# Approximate values from a learned model

## palladium, Si at infinite dilution
ML-r2SCAN results
solution energy E_sol (elemental solute reference): -1.83 eV